Within ML-HSE06 hybrid DFT, MgZnSn2As4 [I-42m] is found to have a high-frequency dielectric constant ε_∞ of 11.

Within ML-r2SCAN and r2SCAN+rVV10, Ca3Tl3In2As4P11 [P312] is found to have a high-frequency dielectric constant ε_∞ of 11.

Within ML-HSE06 hybrid DFT, BaAlBS4 [C2/m] is found to have a high-frequency dielectric constant ε_∞ of 4.0.

Within ML-r2SCAN+U and HSE06, MnFeSiO4 [P21/c] is found to have a high-frequency dielectric constant ε_∞ of 3.3.

Within ML-r2SCAN meta-GGA, NdBi3Se6 [P21/m] is found to have a high-frequency dielectric constant ε_∞ of 12.

La2AlF9 [P-3m1] was studied in ML-r2SCAN meta-GGA, where its high-frequency dielectric constant ε_∞ equals 2.3.

Within ML-HSE06 hybrid DFT, Ba4Zn(CN2)4F2 [P21/c] is found to have a high-frequency dielectric constant ε_∞ of 3.3.

Within ML-r2SCAN meta-GGA, Si3GeSb3Te10Se [R-3] is found to have a high-frequency dielectric constant ε_∞ of 16.

BiMg2FeS6 [R3] was studied in ML-HSE06 hybrid DFT, where its high-frequency dielectric constant ε_∞ equals 9.

CsVWSe6 [Cc] was studied in ML-r2SCAN meta-GGA, where its optical dielectric constant calculated with r2SCAN equals 9.

Within ML-r2SCAN meta-GGA, copper indium oxide [P63/mmc] is found to have a high-frequency dielectric constant ε_∞ of 5.0.

Ca5Lu2Si2N8 [Pbcn] was studied in ML-r2SCAN meta-GGA, where its high-frequency dielectric constant ε_∞ equals 5.5.